Within ML-r²SCAN, Nb3Zn on top of amorphous SiO2 (remark: a learned potential made the glass) is found to have a unrelaxed work of separation of 1.2 J/m². crystalline Ti3Nb on top of amorphous ZrO2, with 2 O/nm² at the interface was studied in ML-r²SCAN (remark: a learned potential made the glass), where its unrelaxed work of separation equals 4.5 J/m².